Estimated by a model fitted to DFT

ML-HSE06 predicts that Hf on Al's site next to S on O's site in alpha-Al2O3 (space group R-3c) (remark: shallow levels aren't counted) has an ε(3+/2+) − E_v of 1.28 eV. surrogate HSE06 gives interstitial C next to interstitial O in C (space group Fd-3m) a pairing energy (C_i⁺ + O_i⁰ -> (C_i–O_i)⁺, energy released on pairing) of 3.58 eV. estimated HSE06 predicts that Ca on Si's site next to interstitial H in alpha-quartz SiO2 (space group P3221) has a pairing energy (Ca_Si²⁻ + H_i⁺ -> (Ca_Si–H_i)⁻, energy released on pairing) of 3.71 eV. estimated HSE06 gives a complex of In-site Mn and In-site La in cubic indium sesquioxide a pairing energy (La_In⁰ + Mn_In⁺ -> (La_In–Mn_In)⁺, energy released on pairing) of 0.23 eV. ML-predicted HSE06 predicts that a complex of an O vacancy and O-site As in monoclinic hafnium dioxide (space group #14) (remark: shallow levels aren't counted) has an ε(+/0) − E_v of 4.3 eV. ML-HSE06 gives a complex of a H interstitial defect and Ga-site Ta in zinc-blende gallium(III) phosphide (space group #216) a pairing energy (n-type limit, E_F = E_c, energy released on pairing) of 0.65 eV. ML-HSE06 predicts that a complex of C-site Li and antisite C on the Si sublattice in 4H-silicon carbide (remark: shallow levels aren't counted) has an ε(+/0) − E_v of 1.05 eV. ML-predicted HSE06 gives Bi on Si's site next to interstitial Mn in diamond cubic Si (space group Fd-3m) a pairing energy (Bi_Si⁺ + Mn_i⁰ -> (Bi_Si–Mn_i)⁺, energy released on pairing) of 0.17 eV.